Calculated results with some random noise added

At the approximate HSE06 level, the 1NN complex of N occupying one O site with one W atom in place of a host Hf atom in HfZrO4 (Pc) (an ordered alloy) (remark: some electrons of N_O–W_Hf(-4) may be the host's own; a level of N_O–W_Hf may be missing) shows a ε(-3/-4) above the valence band maximum of 5.51 eV. At the approximate HSE06 level, the -1 state of F interstitial in InGaZnO4 (P2/m) (ordered crystalline) shows a migration barrier (along [0 1 0]) of 1.19 eV. At the approximate r2SCAN level, interstitial Au atoms [-1] in ZnTe (F-43m) (zinc-blende) shows a migration barrier (in all three dimensions) of 0.3 eV. According to approximate HSE06, Na replacing a Sr atom paired with interstitial H in tetragonal SrTiO3 (remark: sensitive to the host's soft mode; the perfect host can distort, which the reference lacks) has a neutral complex dissociation energy of 3.28 eV. At the approximate HSE06 level, Zn substituting for Si as a nearest neighbour of the Zn-on-Si substitution in silicon shows a (0/-1) level measured from the valence band maximum of 0.36 eV. According to approximate r2SCAN, Ag_i in the 0 charge state in HfO2 (polar orthorhombic, unpaired electrons: 1) has a migration barrier (along [0 0 1]) of 1.24 eV. According to approximate HSE06, a complex of substitutional N on the O site and P at a site normally held by Si at nearest-neighbour separation in alpha-quartz SiO2 (P3221) has a binding energy of the neutral pair of 5.19 eV. At the approximate HSE06 level, the first-neighbour pair formed by F on the O sublattice and a single O vacancy in m-ZrO2 shows a binding energy (positive if they attract) (F_O(+1) + v_O(-1) → F_O–v_O(0)) of 0.44 eV. According to approximate HSE06, the Ga monovacancy and Si occupying one Sb site side by side in zinc-blende GaSb (F-43m) (remark: Si_Sb–v_Ga can rearrange into a lower defect) has a binding energy for all-neutral constituents of 0.37 eV. At the approximate HSE06 level, a complex of Ag substituting for Zn and a vacant O site in wurtzite ZnO (P63mc) shows a binding energy associated with Ag_Zn(0) + v_O(+2) → Ag_Zn–v_O(+2) of 0.87 eV. At the approximate HSE06 level, a vacancy left by a missing C atom as a nearest neighbour of a single Ti atom replacing Si in 4H-SiC shows a binding energy of the neutral pair of 1.66 eV. At the approximate HSE06 level, a single F interstitial as a nearest neighbour of P at a site normally held by N in wurtzite GaN (P63mc) shows a transition level for +3/+1 relative to the VBM of 0.8 eV. At the approximate HSE06 level, Ca on La's site next to F on O's site in rhombohedral perovskite LaAlO3 shows a binding energy evaluated at the conduction band's bottom of 0.36 eV. At the approximate HSE06 level, Zr occupying one Sc site and Si at a site normally held by Sc on neighbouring sites in C-type Sc2O3 shows a neutral-state association energy of 0.57 eV. At the approximate r2SCAN level, In in interstitial configuration [+3] in ZnS (zinc-blende) (remark: In r2SCAN a form with the displaced host atom further from the guest, or the host further rearranged, lies up to 0.3 eV below the lowest compact form) shows a migration barrier (in all three dimensions) of 1.67 eV. At the approximate HSE06 level, a Si atom occupying a Ge site beside As substituting for Ge in rutile GeO2 shows a binding energy (Fermi level at the conduction band's bottom) of -0.13 eV. At the approximate r2SCAN level, the Y_B–V_B complex in the -3 charge state in zinc-blende BAs (remark: In r2SCAN the search met a form with two or more host atoms on other elements' sites, 1.8 eV under the path's top) shows a migration energy (in all three dimensions) of 3.19 eV. At the approximate HSE06 level, the Al_Ga-Li_Ga complex in β-Ga2O3 (C2/m) shows a binding energy (positive if they attract) (Al_Ga(0) + Li_Ga(0) → Al_Ga–Li_Ga(0)) of 0.06 eV. At the approximate r2SCAN level, the vanadium–vacancy pair moving on the Ni sublattice in fluorite-type nickel disilicide (Fm-3m, cubic) (remark: The search reached its limit of time before it had tried every likely hop, so a lower path is likelier than usual; The final single points moved r2SCAN's barrier by +0.37 eV, so it depends on the k-points, or on which electronic state a run finds; In r2SCAN the search met a form with two or more host atoms on other elements' sites, 2.4 eV under the path's top) shows a migration barrier (in all three dimensions) of 2.89 eV. According to approximate HSE06, a hydrogen interstitial beside oxygen replacing a selenium atom in bulk 2H-WSe2 has a binding energy with pair and constituents neutral of 0.14 eV. At the approximate HSE06 level, a nearest-neighbor pair of a Zn atom occupying an In site and W on the In site in bixbyite In2O3 shows a binding energy for W_In(+3) + Zn_In(-1) → W_In–Zn_In(+2) of 1.32 eV. According to approximate HSE06, a nearest-neighbor pair of Ti replacing a Hf atom and a Si atom occupying a Hf site in hafnon (HfSiO4) (remark: Si_Hf–Ti_Hf(-4) may not be converged) has a binding energy for Si_Hf(-2) + Ti_Hf(-2) → Si_Hf–Ti_Hf(-4) of -0.65 eV. At the approximate r2SCAN level, Ge interstitial in the +4 charge state in garnet Y3Al5O12 (remark: r2SCAN's barrier changed by -0.59 eV from the smaller supercell to the larger, so it may not be converged in the cell's size; In r2SCAN a form with the displaced host atom further from the guest, or the host further rearranged, lies up to 0.6 eV below the lowest compact form) shows a rate-limiting migration barrier (in all three dimensions) of 1.39 eV. At the approximate HSE06 level, a single C atom replacing Si next to substitutional O on the N site in β-Si3N4 (P63/m) (remark: the host may rearrange around O_N(-1)) shows a binding energy for C_Si(0) + O_N(-1) → C_Si–O_N(-1) of 2.58 eV. At the approximate HSE06 level, the Sn_Ge-H_i complex in diamond-cubic Ge (Fd-3m) shows a binding energy (positive if they attract) (Sn_Ge(0) + H_i(+1) → Sn_Ge–H_i(+1)) of -0.19 eV. At the approximate HSE06 level, a Sb_Sn substitution paired with a Zn atom occupying a Sn site in rutile SnO2 (P42/mnm) shows a 0/-1 charge-state transition energy above the VBM of 0.78 eV. According to approximate r2SCAN, the 0 state of diffusing Sn interstitials in zinc-blende InP has an activation energy for migration (in all three dimensions) of 0.74 eV. According to approximate r2SCAN, Sn on Au moving with a neighbouring V_Au in Au (fcc) has an energy barrier for diffusion (excluding formation) (in all three dimensions) of 0.45 eV. At the approximate HSE06 level, a nearest-neighbor pair of O at a N site and C replacing a N atom in BN (F-43m) shows a binding energy of the neutral pair of 4.94 eV. At the approximate HSE06 level, the first-neighbour pair formed by a vacancy left by a missing O atom and K at a site normally held by Sn in alpha-SnO (P4/nmm) shows a pair binding energy for a Fermi level at mid-gap of 0.43 eV. According to approximate r2SCAN, Na(i) in charge state +1 in Y2O3 (bixbyite) has a migration barrier (in all three dimensions) of 1.31 eV. According to approximate HSE06, a Te_As substitution paired with substitutional Zn on the Ga sublattice in zinc-blende GaAs has a E_B (neutral) of 1.92 eV.